Predictions of a model fitted to DFT (not first-principles results)

Calculations on a dilute Se solute in Ir (Fm-3m) with ML-r²SCAN yield an enthalpy of dissolution of the solute from its elemental form of 2.83 eV.
With ML-r²SCAN+D3, we obtain for glassy S₅₈Se₂₂Ge₁₄Ga₆ (remark: a learned potential made the glass) an estimated bandgap without tail states of 1.89 eV.
Calculations on Sn₂MgY₂ (#71) with ML-r²SCAN yield a ħω_p of 3.09 eV.
With ML-r²SCAN, from the Fermi surface, we obtain for IrNiYb₂ (#11) a ⟨ω_p⟩ of 2.37 eV.
Calculations on amorphous HfSiO₄ with a crystalline Ti₃Zr metal gate, with 4.5 O/nm² at the interface with ML-r²SCAN (remark: a learned potential made the glass) yield a work of separation with slabs frozen at the interface geometry of 2.48 J/m^2.
Calculations on Im-3m Fe(110) grown on R-3m B(10-11) with ML-r²SCAN+rVV10 (remark: this method failed a lab check) yield a work of separation of 4.33 J/m^2.
With ML-r²SCAN, we obtain for Tc in Ni at 900 K a free energy of grain boundary segregation of -0.22 eV.
With ML-r²SCAN, we obtain for the (100) surface of SnZr₅RaO₁₃ (#10) a surface energy σ of 0.77 J/m^2.
Calculations on CrLiGeTe₃ (#11) with ML-r²SCAN+rVV10 (remark: without LO-TO splitting) yield a highest-frequency Γ mode without LO–TO splitting of 296 cm^-1.
Calculations on Na2AlF5 (C2/m) with ML-r²SCAN yield a hole effective mass of 10.6 m_e.
With ML-r²SCAN, we obtain for NiP3 on O-terminated diamond(001) an interfacial energy γ of -1.10 J/m^2.
With ML-r²SCAN, we obtain for the (010) surface of PtTeB₅ (#8) a surface energy σ of 1.42 J/m^2.